Predictions of a model fitted to DFT for possibly hypothetical materials.

With ML-r²SCAN+rVV10, we obtain for monolayer WSi2N4 on Au(110) an unrelaxed interfacial cleavage energy of 0.5 J/m^2.